Learned estimates of DFT results for known or invented materials (not calculations):

Task: estimate the ML-r2SCAN+rVV10 result for amorphous Sc2O3-doped HfO2 (8.7 mol% Sc2O3) (remark: a learned potential made the glass).
Answer: energy of formation ΔEf -3.75 eV/atom

Q: What does ML-r2SCAN+rVV10 give for amorphous Sr89W11 oxide (remark: a learned potential made the glass)?
A: The energy of formation ΔEf is -2.92 eV/atom.

Task: estimate the ML-DFT-r2SCAN result for Co42Fe38B20 amorphous alloy (remark: a learned potential made the glass).
Answer: energy of formation ΔEf 0.01 eV/atom

Q: What does ML-r2SCAN+rVV10 give for a-SiO2-TiO2-Y2O3-Al2O3 (28.9 mol% TiO2, 10.8 mol% Y2O3 and 9.6 mol% Al2O3, balance SiO2) (remark: a learned potential made the glass)?
A: The energy of formation ΔEf is -3.25 eV/atom.

Q: What does ML-r2SCAN+rVV10 give for a-Ge45Te40W15 (remark: a learned potential made the glass)?
A: The energy of formation ΔEf is 0.08 eV/atom.

Q: What does ML-r2SCAN+rVV10 give for amorphous Ge33S35Te32 (remark: a learned potential made the glass)?
A: The energy of formation ΔEf is -0.11 eV/atom.

Task: estimate the ML-r2SCAN+rVV10 result for a-Se68Ge19Te13 (remark: a learned potential made the glass).
Answer: energy of formation ΔEf -0.09 eV/atom

Task: estimate the ML-r2SCAN+rVV10 result for amorphous SiO2/P2O5-doped ZrO2 (14 mol% SiO2 and 7.5 mol% P2O5) (remark: a learned potential made the glass).
Answer: energy of formation ΔEf -3.39 eV/atom

Q: What does ML-r2SCAN+rVV10 give for a-SiO2-ZrO2-B2O3 (19.1 mol% ZrO2 and 6.4 mol% B2O3, balance SiO2) (remark: a learned potential made the glass)?
A: The energy of formation ΔEf is -3.02 eV/atom.

Q: What does ML-r2SCAN+rVV10 give for a-Ta2O5-HfO2-SiO2 (28.6 mol% HfO2 and 3.4 mol% SiO2, balance Ta2O5) (remark: a learned potential made the glass)?
A: The energy of formation ΔEf is -3.13 eV/atom.

Q: What does ML-DFT-r2SCAN give for a-N83Fe9P8 (remark: a learned potential made the glass)?
A: The energy of formation ΔEf is -0.21 eV/atom.

Q: What does ML-r2SCAN+rVV10 give for a-HfO2-Al2O3-ZrO2 (24.7 mol% ZrO2 and 23.5 mol% Al2O3, balance HfO2) (remark: a learned potential made the glass)?
A: The energy of formation ΔEf is -3.54 eV/atom.

Task: estimate the ML-r2SCAN+rVV10 result for amorphous Si35Te31Se34 (remark: a learned potential made the glass).
Answer: energy of formation ΔEf -0.18 eV/atom

Task: estimate the ML-r2SCAN+rVV10 result for amorphous BaO-doped TiO2 (23 mol% BaO) (remark: a learned potential made the glass).
Answer: energy of formation ΔEf -3.38 eV/atom

Task: estimate the ML-DFT-r2SCAN result for amorphous Co55Ni23Al16Ta6 (remark: a learned potential made the glass).
Answer: energy of formation ΔEf -0.06 eV/atom

Q: What does ML-r2SCAN+rVV10 give for a-In2O3-MgO-GeO2 (19.8 mol% MgO and 14.9 mol% GeO2, balance In2O3) (remark: a learned potential made the glass)?
A: The energy of formation ΔEf is -1.89 eV/atom.

Q: What does ML-r2SCAN+rVV10 give for amorphous Ge61Si23Sc9W7 oxide (remark: a learned potential made the glass)?
A: The energy of formation ΔEf is -2.17 eV/atom.

Q: What does ML-r2SCAN+rVV10 give for a-W0.74La0.2B0.06O1.93N0.45 (remark: a learned potential made the glass)?
A: The energy of formation ΔEf is -2.28 eV/atom.

Task: estimate the ML-r2SCAN+rVV10 result for a-Sn0.65Hf0.35O1.48N0.35 (remark: a learned potential made the glass).
Answer: energy of formation ΔEf -2.18 eV/atom

Task: estimate the ML-r2SCAN+rVV10 result for a-Nb83Si9O8 (2.537 g/cc) (remark: a learned potential made the glass).
Answer: energy of formation ΔEf -0.15 eV/atom

Q: What does ML-DFT-r2SCAN give for Co63W19B18 amorphous alloy (remark: a learned potential made the glass)?
A: The energy of formation ΔEf is 0.11 eV/atom.

Q: What does ML-r2SCAN+rVV10 give for a-B2O3-GeO2 (38.7 mol% GeO2, balance B2O3) (remark: a learned potential made the glass)?
A: The energy of formation ΔEf is -2.31 eV/atom.

Q: What does ML-r2SCAN+rVV10 give for a-Se42Te30Ge20Sn8 (remark: a learned potential made the glass)?
A: The energy of formation ΔEf is -0.11 eV/atom.

Task: estimate the ML-r2SCAN+rVV10 result for a-Al0.67Hf0.17Mg0.16O0.66N0.56 (remark: a learned potential made the glass).
Answer: energy of formation ΔEf -2.35 eV/atom